Estimates from a network trained on simulations for known or invented materials (not calculations).

When the (0001) surface of TiSe in P63/mmc is calculated with ML-DFT-r2SCAN, the workfunction is 4.67 eV.
When the (100) surface of ZrPtNi4 in F-43m is calculated with ML-r²SCAN+rVV10, the workfunction is 4.94 eV.